Properties predicted by machine learning (not first-principles results):

When Nb₂NiAl₂ (C2/c, No. 15) is calculated with ML-r2SCAN, the imaginary part of the interband dielectric function at 1.5 eV is 27.1.

When Y₃₃Mn₈Si₄S₁₈ (Cmcm, No. 63) is calculated with ML-r2SCAN (remark: probably metallic, and in good metals electrons carry most of the heat), the κ_min is 0.811 W/mK.

We ran ML-r2SCAN on InC₂ (P2₁/c, No. 14) and found that its free-carrier plasma energy without interband screening is 3.54 eV.

We ran ML-r2SCAN on Fe₉Cu₈As₂Pt₁₆ (P3m1, No. 156) and found that its imaginary part of the interband dielectric function at 1.25 eV is 33.6.